Surrogate-model predictions

| Compound | Theory | Work of separation [J/m²] |
|---|---|---|
| CuBS2 (110) (I-42d)/InI (111) (Cmcm) interface | estimated r2SCAN+rVV10 | 0.27 |
| ScB2 (10-11) (P6/mmm)/WSi2 (110) (I4/mmm) interface | estimated r2SCAN+rVV10 | 3.53 |